Estimates for ideal, clean interfaces

Within ML-predicted r²SCAN+rVV10, a film of KCuO₂(010) [Cmcm] on NdSF(001) [P4/nmm] is found to have a work of separation per unit area of 0.24 J/m^2.

Within ML-predicted r²SCAN+rVV10, Ca(111) bonded to rock salt-type BaO(001) (remark: this method failed a lab check: a work of adhesion's change between two substrates) is found to have an interface separation energy of 0.61 J/m^2.